Approximate values from a learned model for real and hypothetical materials:

Ge2V2O7 (C2/m), (010)-oriented surface, from the bulk band edges / ML-r2SCAN+U / ionization energy 5.98 eV
YOF (0001) grown on SeO2 (100) / ML-r2SCAN+rVV10 (remark: this method failed a lab check) / work of separation 0.23 J/m^2
amorphous Cr38Sc34Si28 oxide / ML-r2SCAN meta-GGA (remark: a learned potential made the glass) / formation energy -2.73 eV/atom
CdBe3S4 (I-42m), temperature: 300 / ML-r2SCAN meta-GGA / Tr(κ_L)/3 of the isotopically pure material at room temperature (BTE, r2SCAN functional) 15.3 W/m-K
film of Zr2Pd on Si (001), with interfacial Pd / ML-r2SCAN meta-GGA / specific interfacial energy -0.60 J/m^2
cubic ZrO2 (111) grown on SrS (100) / ML-r2SCAN+rVV10 (remark: this method failed a lab check) / work of separation 0.58 J/m^2
Ti2N (P42/mnm), Ti and N on each other's sites, charge: 0 / ML-r2SCAN+rVV10 / E_f (close antisite pair) 9.99 eV
YNiTiS5 (Pbam) / ML-HSE06 hybrid DFT / predicted bandgap energy 0.07 eV
BaO2H2 (10-1)/Ge (110) heterojunction, lattice match 2 / ML-r2SCAN+rVV10 with HSE06 band edges / band offset VBM(BaO2H2) − VBM(Ge) -3.50 eV
amorphous titanium silicon strontium zirconium oxide (Ti0.37Si0.23Sr0.21Zr0.19O1.79) / ML-r2SCAN+rVV10 (remark: a learned potential made the glass) / formation energy -3.34 eV/atom
Ra3ZnSi2O8 (P-3m1) / ML-HSE06 hybrid DFT / predicted bandgap energy 5.55 eV
Mg3(BO3)(OH)3 (P63/m) / ML-r2SCAN meta-GGA / ε_∞ 2.64
Dy3Co11B4 (P6/mmm), neutral Co vacancy, Co-rich / ML-r2SCAN meta-GGA / defect formation energy 1.37 eV
Ge2Mo2C3 (C2/m) / ML-r2SCAN meta-GGA / B_0 173 GPa
Hg0.5625Zn0.4375S0.9375Te0.0625/InxGa1−xP (x = 0.875) interface (substrate: Zn0.625Cd0.375S(001)) / ML-HSE06 with spin–orbit coupling (remark: this method failed a lab check) / band offset VBM(Hg0.5625Zn0.4375S0.9375Te0.0625) − VBM(In0.875Ga0.125P) -0.41 eV
Ba2ZnN2 (110)/SrTiO3 (100) heterojunction / ML-r2SCAN+rVV10 with HSE06 band edges / band offset VBM(Ba2ZnN2) − VBM(SrTiO3) 1.43 eV
MgZn3Te4 (I-42m) / ML-r2SCAN and r2SCAN+rVV10 / ε_∞ 6.95
holmium oxide telluride (I4/mmm), Te(i) defect / ML-DD-RSH-CAM (remark: further charges may be stable; 4f levels left out) / (+/0) donor level above the valence band 0.47 eV
In0.375Ga0.625As0.5P0.5/Ge on Ge(001) / ML-HSE06 with spin–orbit coupling (remark: this method failed a lab check) / band offset VBM(In0.375Ga0.625As0.5P0.5) − VBM(Ge) -0.67 eV
MgMn2RuN (P4/mmm) / ML-r2SCAN meta-GGA / plasma energy ħω_p 3.19 eV
La6Si6Pd11W (I4/mmm) / ML-r2SCAN meta-GGA / B_0 113 GPa
copper antimony disulphide (Pnma), Sb(i) defect, in the growth that favours it most / ML-r2SCAN+rVV10 with HSE06 band edges (remark: further charges may be stable) / midgap formation energy 2.61 eV
film of W on AlN (10-10) / ML-r2SCAN meta-GGA / specific interfacial energy 3.26 J/m^2
dirubidium telluride (Fm-3m), Rb(i) defect / ML-DD-RSH-CAM (remark: further charges may be stable) / (+/0) donor level above the valence band 3.91 eV